Provenance: each value below was estimated by a machine-learned model emulating the named method, and none was calculated or measured. Some random noise has been added.

The ML-estimated r2SCAN segregation energy (dopant energy at the best interface site minus that inside the semiconductor) for P at a site normally held by Si at the junction of Y and Si(111) (remark: an idealized interface) is -2.8 eV.
For the work of adhesion (energy per area to part the interface into relaxed surfaces, leaving the impurity where the energy is lower) of a film of NiAl(110) on TiB(101) (FeB structure) with 1/2 ML of C at the interface (remark: this method has passed no lab check, and failed one on pairs that react), ML-estimated r2SCAN+rVV10 yields 2.7 J/m2.
Based on ML-estimated r2SCAN, the dopant segregation energy (best interface site relative to the semiconductor interior, negative if the interface is preferred) for an interstitial Fe atom at the Nb3Ge/Si(111) interface (remark: an idealized interface) is estimated at about -2.8 eV.
Estimated relaxed work of separation (cost per unit area of detaching the film, with the impurity on the more favourable face) for the Sr(001)/rock salt-type TiC(001) interface after the addition of 3.6 atoms/nm² of C (remark: this method has passed no lab check, and failed one on pairs that react) (ML-estimated r2SCAN+rVV10): 1.72 J/m².
For Au(111) bonded to B-ended ReB2(0001) (rhenium diboride structure) with 3.9e14 Cl atoms per square centimetre in between (remark: not checked against measurements), the relaxed separation work (lower of the values for leaving the impurity on the film or on the substrate) expected from ML-estimated r2SCAN is 0.1 J/m2.
For the total cluster binding energy of a vacancy decorated with one Al and two In on adjacent substitutional sites in germanium (remark: all defects neutral), ML-estimated HSE06 yields 2.5 eV.
In the ML-estimated HSE06 description of the nearest-neighbour pair of a single Na interstitial and substitutional La in Ge (Fd-3m) (remark: all defects neutral), the pairwise binding energy is 1.71 eV.
The short answer is that the ML-estimated r2SCAN+rVV10 work of separation for the In(101)-on-anti-anatase-type Mo2N(100) interface carrying an amount of S equivalent to 0.29 ML (remark: this method has passed no lab check, and failed one on pairs that react) is 0.74 J/m².
When the nearest-neighbour configuration of the Co_Ge substitutional defect and N occupying one Si site in SiGe (F-43m) is treated with ML-estimated HSE06, the neutral binding energy (referenced to the two isolated neutral defects, positive if pairing is favoured) is about 1.4 eV.
The value we adopt for the ML-estimated r2SCAN segregation energy (final minus initial energy as the dopant leaves the semiconductor interior for the best interface site) of an extra Ag atom between lattice sites at the junction of amorphous Al0.9Mg0.1O1.45 and SiGe(001) (remark: an idealized interface; a learned potential made the glass) is -2.3 eV.
